# Properties predicted by machine learning for materials that may not exist (not first-principles results)

According to ML-DFT-r2SCAN, amorphous Ta61Al17Zn12Zr10 oxide (remark: a learned potential made the glass) has a static relative permittivity ε_r of 16.7.
According to ML-DFT-r2SCAN, amorphous Mo56Al18La14Zr12 oxide (remark: a learned potential made the glass) has a static relative permittivity ε_r of 13.5.
At the ML-DFT-r2SCAN level, melt-quenched amorphous Ge–Se–S (6 at.% Ge, 67 at.% Se and 27 at.% S) (remark: a learned potential made the glass) shows a static relative permittivity ε_r of 6.76.
According to ML-DFT-r2SCAN, melt-quenched amorphous Hf₀.₅₈La₀.₃₅P₀.₀₇Ox (remark: a learned potential made the glass) has a static relative permittivity ε_r of 19.8.
According to ML-DFT-r2SCAN, melt-quenched amorphous Ba₀.₅₃Hf₀.₃₉Ti₀.₀₈Ox (remark: a learned potential made the glass) has a static relative permittivity ε_r of 15.1.
According to ML-DFT-r2SCAN, melt-quenched amorphous Si-In-O-N (cation ratio Si:In = 68:32, N/(N+O) = 0.24) (remark: a learned potential made the glass) has a static relative permittivity ε_r of 8.8.
At the ML-DFT-r2SCAN level, melt-quenched amorphous Ta₀.₇₂Ti₀.₁₉Te₀.₀₉Ox (remark: a learned potential made the glass) shows a static relative permittivity ε_r of 20.6.
According to ML-DFT-r2SCAN, melt-quenched amorphous Sb–Se–S (29 at.% Sb, 59 at.% Se and 12 at.% S) (remark: a learned potential made the glass) has a static relative permittivity ε_r of 22.2.
At the ML-DFT-r2SCAN level, amorphous Ta64S25Sn11 oxide (remark: a learned potential made the glass) shows a static relative permittivity ε_r of 14.1.
At the ML-DFT-r2SCAN level, melt-quenched amorphous Si-Al-O-N (cation ratio Si:Al = 89:11, N/(N+O) = 0.59) (remark: a learned potential made the glass) shows a static relative permittivity ε_r of 7.09.
At the ML-DFT-r2SCAN level, melt-quenched amorphous Si₀.₃₈Al₀.₂₈Na₀.₂₄Mg₀.₁Ox (remark: a learned potential made the glass) shows a static relative permittivity ε_r of 6.29.
At the ML-DFT-r2SCAN level, amorphous Ta95S5 oxide (remark: a learned potential made the glass) shows a static relative permittivity ε_r of 18.6.
According to ML-DFT-r2SCAN, amorphous Si63B23Zn14 oxide (remark: a learned potential made the glass) has a static relative permittivity ε_r of 4.48.
At the ML-DFT-r2SCAN level, melt-quenched amorphous Zr–Ge–As–Te (8 at.% Zr, 32 at.% Ge, 25 at.% As and 35 at.% Te) (remark: a learned potential made the glass) shows a static relative permittivity ε_r of 24.1.
According to ML-DFT-r2SCAN, melt-quenched amorphous Zr-Te-O-N (cation ratio Zr:Te = 66:34, N/(N+O) = 0.22) (remark: a learned potential made the glass) has a static relative permittivity ε_r of 23.4.
At the ML-DFT-r2SCAN level, melt-quenched amorphous Al-Hf-Zr-O-N (cation ratio Al:Hf:Zr = 47:35:18, N/(N+O) = 0.15) (remark: a learned potential made the glass) shows a static relative permittivity ε_r of 16.1.